Estimated by a model fitted to DFT

film of Be (10$\bar{1}$0) on Cu$_{3}$Al (100) / ML-predicted r2SCAN+rVV10 / work per unit area to separate the interface into two free surfaces: 3.31 J/m²
P63/mmc Ru(0001) on Pnma TlAgTe(100) / ML-predicted r2SCAN+rVV10 (remark: this method failed a lab check: work of separation) / work per unit area to separate the interface into two free surfaces: 1.79 J/m²
film of HfPdSn (100) on MgF$_{2}$ (110) / ML-predicted r2SCAN+rVV10 / work per unit area to separate the interface into two free surfaces: 0.78 J/m²
film of MgAl$_{2}$Se$_{4}$ (0001) on SrY$_{2}$O$_{4}$ (100) / ML-predicted r2SCAN+rVV10 / work per unit area to separate the interface into two free surfaces: 0.28 J/m²
R-3c NdAlO3(10-14) on P2/c InTaO4(110) / ML-predicted r2SCAN+rVV10 / work per unit area to separate the interface into two free surfaces: 2.09 J/m²
P63/mmc Cd(10-11) on Pbca ZnSb(001) / ML-predicted r2SCAN+rVV10 (remark: this method failed a lab check: work of separation) / work per unit area to separate the interface into two free surfaces: 0.88 J/m²
film of ZrB$_{2}$ (11$\bar{2}$0) on SrMg$_{2}$As$_{2}$ (10$\bar{1}$1) / ML-predicted r2SCAN+rVV10 (remark: this method failed a lab check: work of separation) / work per unit area to separate the interface into two free surfaces: 1.51 J/m²
film of LaGa$_{2}$ (10$\bar{1}$2) on BeSe (110) / ML-predicted r2SCAN+rVV10 (remark: this method failed a lab check: work of separation) / work per unit area to separate the interface into two free surfaces: 0.79 J/m²
R-3m MgAl2Se4(0001) on F-43m BP(110) / ML-predicted r2SCAN+rVV10 / work per unit area to separate the interface into two free surfaces: 0.25 J/m²
film of BaPd (111) on SnSe (100) (Pnma) / ML-predicted r2SCAN+rVV10 (remark: this method failed a lab check: work of separation) / work per unit area to separate the interface into two free surfaces: 0.97 J/m²
Pm-3m HoTl(100) on Pm-3m KZnF3(100) / ML-predicted r2SCAN+rVV10 (remark: this method failed a lab check: work of separation) / work per unit area to separate the interface into two free surfaces: 3.11 J/m²
film of TmIn$_{3}$ (111) on Ca$_{2}$Pt$_{3}$O$_{8}$ (0001) / ML-predicted r2SCAN+rVV10 (remark: this method failed a lab check: work of separation) / work per unit area to separate the interface into two free surfaces: 2.28 J/m²
film of ZrGe$_{2}$ (010) on PbI$_{2}$ (0001) [4H polytype] / ML-predicted r2SCAN+rVV10 (remark: this method failed a lab check: work of separation) / work per unit area to separate the interface into two free surfaces: 0.69 J/m²
film of VN (100) on AgCl (100) / ML-predicted r2SCAN+rVV10 (remark: this method failed a lab check: work of separation) / work per unit area to separate the interface into two free surfaces: 0.75 J/m²
P6/mmm HfB2(0001) on P6/mmm YSi2(11-20) / ML-predicted r2SCAN+rVV10 / work per unit area to separate the interface into two free surfaces: 3.5 J/m²
HfO$_{2}$ (111) (baddeleyite type)/La (001) interface / ML-predicted r2SCAN+rVV10 (remark: this method failed a lab check: a work of adhesion's change between two substrates) / reversible work per unit area to separate the interface into two free surfaces: 1.4 J/m²
C2/c MgGeO3(110) on P42/mnm TiO2(110) / ML-predicted r2SCAN+rVV10 / work per unit area to separate the interface into two free surfaces: 1.08 J/m²
film of InSe (0001) (P6$_{3}$/mmc) on La$_{2}$GeI$_{2}$ (0001) / ML-predicted r2SCAN+rVV10 / work per unit area to separate the interface into two free surfaces: 0.17 J/m²
film of Cs$_{2}$TeBr$_{6}$ (100) on K$_{3}$AuO (110) / ML-predicted r2SCAN+rVV10 / work per unit area to separate the interface into two free surfaces: 0.47 J/m²
film of Zr$_{5}$Te$_{4}$ (110) on Na (100) / ML-predicted r2SCAN+rVV10 / work per unit area to separate the interface into two free surfaces: 0.57 J/m²
film of WN (0001) on TiH$_{2}$ (112) / ML-predicted r2SCAN+rVV10 / work per unit area to separate the interface into two free surfaces: 3.87 J/m²
film of Pt$_{2}$Si (100) on ZnGa$_{2}$Te$_{4}$ (100) / ML-predicted r2SCAN+rVV10 (remark: this method failed a lab check: work of separation) / work per unit area to separate the interface into two free surfaces: 1.16 J/m²
film of ScSi (001) on GaGeTe (0001) / ML-predicted r2SCAN+rVV10 (remark: this method failed a lab check: work of separation) / work per unit area to separate the interface into two free surfaces: 0.47 J/m²
film of Pd$_{2}$Ge (11$\bar{2}$1) on LaFeO$_{3}$ (110) / ML-predicted r2SCAN+rVV10 (remark: this method failed a lab check: work of separation) / work per unit area to separate the interface into two free surfaces: 1.33 J/m²